| crystal | symmetry | case | theory | electron work function [eV] |
|---|---|---|---|---|
| ZrTiB2 | Amm2 | (111) surface | ML-r2SCAN | 3.73 |